Estimates for ideal, clean interfaces

Au (111) bonded to C (110) (diamond structure); ML-r2SCAN+rVV10 (remark: this method failed its lab check); ideal work of separation (W_sep) 2.02 J/m²
AlB2-type YSi2 (11-20) on top of InOF (011); ML-r2SCAN+rVV10 (remark: this method failed a lab check: work of separation); separation work 1.06 J/m²
MnBi (10-10) on top of Nb4O5 (100); ML-r2SCAN+rVV10; separation work 1.94 J/m²
Fm-3m Au(111) on Cmcm HfTe5(010); ML-r2SCAN+rVV10; separation work 0.68 J/m²
Ti (0001) bonded to SrO (110) (rock salt structure); ML-r2SCAN+rVV10 (remark: this method failed a lab check: a work of adhesion's change between two substrates); ideal work of separation (W_sep) 2.28 J/m²
CuSe2 (101) on top of CoAl (110); ML-r2SCAN+rVV10; separation work 1.95 J/m²
Au(001) on ZrSi(210) (FeB structure); ML-r2SCAN+rVV10 (remark: this method has passed no lab check, and failed one on pairs that react); ideal work of separation (W_sep) 2.68 J/m²
Mg (10-10) on top of La2GeI2 (0001); ML-r2SCAN+rVV10 (remark: this method failed a lab check: work of separation); separation work 0.28 J/m²
NaBr (100) on top of CaZn2As2 (0001); ML-r2SCAN+rVV10; separation work 0.31 J/m²
Au (111) bonded to TaN-ended Ta2N (10−11) (ε-Fe2N structure); ML-r2SCAN+rVV10 (remark: this method has passed no lab check, and failed one on pairs that react); ideal work of separation (W_sep) 2.54 J/m²
Fm-3m Pt(111) on Pm-3m LuPd(110); ML-r2SCAN+rVV10; separation work 4.4 J/m²
YPd3 (100) on top of AlInAs2 (112) [zincblende (110)]; ML-r2SCAN+rVV10 (remark: this method failed a lab check: work of separation); separation work 2.28 J/m²